# ML estimates for real and hypothetical materials

formula  method  remark  Φ_Bn [eV]
VNi2 contact on diamond (100)  ML-r²SCAN with HSE06 band edges  this method failed a lab check  4.1
TaAl3 on CdTe(001)  ML-r²SCAN with HSE06 band edges  this method failed a lab check  0.2
ScRh3 contact on Ge (110)  ML-r²SCAN with HSE06 band edges  this method failed a lab check  0.6
CrSi contact on Ge (111)  ML-r²SCAN with HSE06 band edges  this method failed a lab check  0.6
Zr2Si on 3C-SiC(001)  ML-r²SCAN with HSE06 band edges  this method failed a lab check  0.5
ScH2 contact on AlGaN2 (000-1)  ML-r²SCAN with HSE06 band edges  this method failed a lab check  1.4
ZrGe on ZnO(000-1)  ML-r²SCAN with HSE06 band edges  this method failed a lab check  0.2
Pt3Ga contact on Ga2AsP (001)  ML-r²SCAN with HSE06 band edges  this method failed a lab check  1.2
PtSn contact on N-terminated diamond (100)  ML-r²SCAN with HSE06 band edges  this method failed a lab check  3.3
ZrNi contact on 4H-SiC (0001)  ML-r²SCAN with HSE06 band edges  this method failed a lab check  1.1
HfGe contact on InP (100)  ML-r²SCAN with HSE06 band edges  this method failed a lab check  0.3
Nb2AlC contact on SiGe (100)  ML-r²SCAN with HSE06 band edges  this method failed a lab check  0.5
Pt7Cu contact on ZnTe (001)  ML-r²SCAN with HSE06 band edges  this method failed a lab check  1.4
YGa6 contact on ZnS (110)  ML-r²SCAN with HSE06 band edges  this method failed a lab check  1.1
NbSi2 contact on Ga2AsP (001)  ML-r²SCAN with HSE06 band edges  this method failed a lab check  1.0
ScRh contact on diamond (111)  ML-r²SCAN with HSE06 band edges  this method failed a lab check  4.1
Y3Si5 contact on CdZnTe2 (110)  ML-r²SCAN with HSE06 band edges  this method failed a lab check  0.4
Hf2Au contact on InAlP2 (001)  ML-r²SCAN with HSE06 band edges  this method failed a lab check  0.9
ZrRu2 contact on O-terminated diamond (111)  ML-r²SCAN with HSE06 band edges  this method failed a lab check  3.9
Ti3Ga contact on InAs (100)  ML-r²SCAN with HSE06 band edges  this method failed a lab check  -0.4
Mo3P contact on Si (110)  ML-r²SCAN with HSE06 band edges  this method failed a lab check  0.5
Nb3Sn on AlGaN2(10-10)  ML-r²SCAN with HSE06 band edges  this method failed a lab check  1.8
TaTe2 on β-Ga2O3(-201)  ML-r²SCAN with HSE06 band edges  this method failed a lab check  0.3
Y3Si5 on β-Ga2O3(100)  ML-r²SCAN with HSE06 band edges  this method failed a lab check  0.1